Calculated results with some random noise added

approximate HSE gives a pair made of C at the O position and F at the O position in monoclinic zirconium dioxide a pairing energy for (C_O-F_O)^- formed from C_O^2- + F_O^+ (energy released on pairing) of 0.57 eV.
approximate HSE gives a pair made of Mg at the Sc position and a Sc monovacancy in cubic scandia (No. 206) (remark: Mg_Sc–v_Sc(-4) may not be converged) a pairing energy for (Mg_Sc-V_Sc)^4- formed from Mg_Sc^- + V_Sc^3- (energy released on pairing) of -0.74 eV.
approximate HSE predicts that Ti on Ga's site next to Zn on Ga's site in β-Ga2O3 (C2/m) has a pairing energy for (Ti_Ga-Zn_Ga)^- formed from Ti_Ga^0 + Zn_Ga^- (energy released on pairing) of -0.16 eV.
approximate HSE gives a pair made of substitutional Sn and the C interstitial in Si (silicon) a pairing energy for neutral defects (energy released on pairing) of 0.09 eV.
approximate HSE gives a pair made of substitutional Bi and substitutional P in Ge (germanium) a pairing energy for EF at the VBM (energy released on pairing) of -0.38 eV.
approximate HSE gives a pair made of Lu at the Hf position and Sc at the Hf position in m-hafnia a pairing energy for (Lu_Hf-Sc_Hf)^2- formed from Lu_Hf^- + Sc_Hf^- (energy released on pairing) of -0.11 eV.
approximate HSE gives a pair made of Hf at the Si position and the O self-interstitial in quartz (silicon dioxide) (No. 154) a pairing energy for (Hf_Si-O_i)^0 formed from Hf_Si^0 + O_i^0 (energy released on pairing) of 0.54 eV.
approximate HSE predicts that a pair made of Al at the Ti position and an O monovacancy in anatase (titania) has a pairing energy for (Al_Ti-V_O)^2+ formed from Al_Ti^0 + V_O^2+ (energy released on pairing) of 0.57 eV.